crystal & symmetry & system & method & E$_{vac}$ − E$_{F}$ [eV] \\
\hline
ErNiP$_{3}$(010) & Cmmm & - & ML-r²SCAN & 5.28 \\
LaPdGe$_{2}$(131) & Cmcm & - & ML-r²SCAN & 3.81 \\
Ta$_{2}$Hf$_{6}$O(101) & I4/mmm & - & ML-r²SCAN & 3.75 \\
In$_{5}$Sn$_{2}$Sr$_{5}$(31-3) & C2/m & - & ML-r2SCAN+rVV10 & 3.30 \\
Mo$_{3}$As(310) & Pm-3n & - & ML-r²SCAN & 4.27 \\
Ge3Sn2 & I4/mmm & (118) surface & ML-r2SCAN+rVV10 & 4.46 \\
Ag$_{7}$SeS$_{2}$F$_{2}$(100) & Imm2 & - & ML-r²SCAN & 5.60 \\
Os$_{2}$NbCa(211) & Fm-3m & - & ML-r²SCAN & 3.11 \\